Estimates, from a fitted model

Columns: ML-estimated fundamental gap [electronvolts]; ML-estimated Debye temperature [K]
KEuSnS<sub>4</sub> = 1.51 190
Ho<sub>3</sub>S<sub>0.16</sub>Te<sub>1.84</sub>Rb<sub>3</sub>O<sub>12</sub> = 4.13 380
Pb1.5Sr0.5Ti4O9F2 = 3.09 430
CsPbI<sub>0.7</sub>Br<sub>2.3</sub> = 2.25 110
Cr3Tl2SiS8 = 1.20 250
K<sub>3</sub>Cd<sub>1.95</sub>Zn<sub>0.05</sub>Cl<sub>7</sub> = 5.00 210
Sr<sub>0.5</sub>Ta<sub>0.9</sub>Nb<sub>0.1</sub>O<sub>3</sub> = 3.63 420
Li<sub>0.85</sub>Cs<sub>0.15</sub>InO<sub>2</sub> = 3.84 420
Cs<sub>0.02</sub>Rb<sub>0.98</sub>CdCO<sub>3</sub>F = 5.11 300
K<sub>3</sub>Ga<sub>3</sub>Ge<sub>7</sub>Bi<sub>2</sub>Te<sub>23</sub> = 0.74 150
Mo<sub>0.45</sub>Cd<sub>0.55</sub>Se<sub>1.82</sub>Te<sub>0.16</sub> = 1.40 170
Mg<sub>3</sub>O<sub>16</sub>Sb<sub>6</sub>V<sub>3</sub> = 1.88 360
Tm4GaAsS9 = 2.20 280
Ga1.6Cu0.22S2.78 = 2.55 310
Rb<sub>0.99</sub>Cs<sub>0.01</sub>YO<sub>2</sub> = 5.53 400
FeMo<sub>2</sub>Se<sub>4</sub> = 0.32 260
Ag2CdSnS4 = 1.82 200
Li0.25Na0.75AsSe2 = 1.71 190
Ba<sub>0.15</sub>Eu<sub>0.85</sub>Ga<sub>2</sub>Te<sub>4</sub> = 1.20 170
In<sub>2</sub>FeS<sub>3.8</sub>Se<sub>0.2</sub> = 1.39 260
Se<sub>0.15</sub>S<sub>0.85</sub> = 2.41 170
Mg<sub>2</sub>AgAlS<sub>4</sub> = 3.52 310
SrHoHg2P3 = 0.77 230
NaYb<sub>0.8</sub>Lu<sub>0.2</sub>P<sub>2</sub>S<sub>6</sub> = 1.91 230